Machine-learning estimates, not calculations

When TiN(001) on MoO2(−101) (tugarinovite structure) is calculated with ML-r2SCAN+rVV10 (remark: this method has passed no lab check, and failed one on pairs that react), the ideal work of separation (W$_{sep}$) is 2.02 J/m^2.